Crystal & Symmetry & Theory & Result \\
\hline
LaOs2P2 & I4/mmm, No. 139 & ML-r2SCAN meta-GGA & mean interband ε″ (800–2500 nm) 15.3 \\
hexagonal Ti(10-11) grown on trigonal CaMg2Bi2(10-11) & - & ML-r²SCAN+rVV10 & interface dipole Δ 0.94 eV \\